Surrogate-model predictions

4H-SiC (P63mc), 1NN complex of F on the C sublattice with O occupying one Si site | surrogate HSE06 | binding energy (Fermi level at the valence band's top): 1.33 eV
θ-Al2O3 (C2/m), P_Al substitutional defect and one Li atom in place of a host Al atom on neighbouring sites | ML-HSE06 | binding energy evaluated at the valence band's top: -0.03 eV
silicon, interstitial Na atom immediately neighbouring Fe at an interstitial site | estimated HSE06 | defect-pair binding energy for Fe_i(0) + Na_i(+1) → Fe_i–Na_i(+1): 0.15 eV
monoclinic HfO2 (P21/c), extra N atom between lattice sites in the first coordination shell of I at a site normally held by O | surrogate HSE06 | association energy for I_O(+1) + N_i(+3) → I_O–N_i(+4): -0.03 eV
cuprite (Cu2O), Ti atom occupying a Cu site next to an O vacancy | ML-predicted HSE06 | fixed-charge binding energy for Ti_Cu(+1) + v_O(0) → Ti_Cu–v_O(+1): -0.01 eV
bulk hexagonal BN, Nb_B-P_N pair | ML-estimated HSE06 (remark: shallow levels aren't counted) | energy of the +1/0 transition above the valence band top: 2.57 eV
monoclinic ZrO2, Cd on Zr's site next to interstitial F | ML-predicted HSE06 | E_B (neutral): 1.16 eV
wurtzite GaN (P63mc), 1NN complex of Sr substituting for Ga with the O_i defect | ML-estimated HSE06 | reaction energy gain for Sr_Ga(-1) + O_i(-2) → Sr_Ga–O_i(-3): -0.18 eV
zinc-blende GaAs, Cl at an As site next to an In_Ga substitution | surrogate HSE06 | energy gain upon Cl_As(+2) + In_Ga(0) → Cl_As–In_Ga(+2): 0.2 eV
CdTe (F-43m), Si hopping via vacancies, zinc-blende, on Cd's site, paired with a vacancy of Cd, charge 0 | estimated r2SCAN | migration barrier: 1.72 eV
bixbyite In2O3 (Ia-3), La at a site normally held by In directly beside substitutional Ca on the In site | ML-HSE06 | pair binding energy at total charge 0: 0.34 eV
InP, interstitial Mo atoms carrying total charge +3, zinc-blende | ML-predicted r2SCAN | long-range migration barrier: 1.71 eV
rock-salt TiC, Ni_C–V_C pair | ML-r2SCAN | migration energy: 4.15 eV
A-La2O3, substitutional Y on the La site in the first coordination shell of substitutional Cl on the O site | estimated HSE06 | binding energy evaluated at the conduction band's bottom: 0.3 eV
wurtzite AlN, nearest-neighbour configuration of a single N interstitial and an extra K atom between lattice sites | surrogate HSE06 (remark: shallow levels aren't counted) | energy of the 0/-2 transition above the valence band top: 4.38 eV
ZnTe (F-43m), N atom at an interstitial site with charge +1, zinc-blende | ML-estimated HSE06 | hopping barrier for long-range diffusion: 1.02 eV
C (Fd-3m), single Cl atom replacing C and an interstitial H atom on neighbouring sites | surrogate HSE06 | binding energy for Cl_C(0) + H_i(0) → Cl_C–H_i(0): 3.66 eV
MgO (Fm-3m), nearest-neighbour configuration of the Cr interstitial and H at an interstitial site | surrogate HSE06 (remark: shallow levels aren't counted) | +4/+3 charge-state transition energy above the VBM: 1.22 eV
fluorite CeO2, Ge on Ce's site next to N on O's site | estimated HSE06 (remark: shallow levels aren't counted) | location of ε(+3/-1) above the valence band edge: 1.9 eV
CuAu-I ordered InGaAs2 (P-4m2), 1NN complex of substitutional S on the As site with Mo on the Ga sublattice, an ordered alloy | ML-HSE06 (remark: shallow levels aren't counted) | ε(+1/0) above the valence band maximum: 0.59 eV
alpha-quartz SiO2, first-neighbour pair formed by Zn substituting for Si and Al on the Si sublattice | estimated HSE06 | fixed-charge binding energy (q = +1): 1.14 eV
InGaZnO4 (P2/m), As on Ga's site next to Mg on Zn's site, an ordered alloy | ML-estimated HSE06 (remark: shallow levels aren't counted) | thermodynamic charge transition level (+2/0) from the valence band: 2.69 eV
zinc-blende GaSb, F at a site normally held by Sb adjacent to Se on the Sb sublattice | estimated HSE06 (remark: shallow levels aren't counted) | location of ε(+1/-1) above the valence band edge: 0.49 eV
cubic Y2O3 (Ia-3), Cl on O's site next to N on O's site | ML-HSE06 | binding energy for Cl_O(+1) + N_O(+2) → Cl_O–N_O(+3): 0.02 eV
wurtzite BeO (P63mc), N_O-V_Be complex | estimated HSE06 (remark: shallow levels aren't counted) | ε(+2/+1) referenced to the valence band edge: 1.45 eV
Si2N2O, Bi interstitial in charge state +1, orthorhombic | ML-HSE06 | migration enthalpy: 0.93 eV
wurtzite ZnO (P63mc), Zn interstitial in the first coordination shell of the Ta_Zn substitutional defect | surrogate HSE06 (remark: shallow levels aren't counted) | transition level for +5/+4 relative to the VBM: 1.13 eV
zircon, ZrSiO4, Mn substituting for Si next to a V_O vacancy | estimated HSE06 | fixed-charge binding energy (q = -2): 1.01 eV
Hf0.5Zr0.5O2 in hafnia's polar orthorhombic form, with Hf and Zr in alternate (001) planes, first-neighbour pair formed by Fe occupying one Hf site and Sc occupying one Zr site | ML-HSE06 | neutral binding energy: 0.4 eV
β-Si3N4, B on Si's site next to N on Si's site | ML-estimated HSE06 | complex binding energy with E_F at the conduction band's bottom: -1.83 eV
rutile TiO2 (P42/mnm), substitutional Zr on the Ti site as a nearest neighbour of Fe at a site normally held by Ti | surrogate HSE06 | binding energy (attraction positive) for Fe_Ti(+1) + Zr_Ti(0) + h⁺ → Fe_Ti–Zr_Ti(+2): 0.1 eV
zinc-blende AlAs, interstitial N with charge -3 | ML-r2SCAN | migration energy: 1.65 eV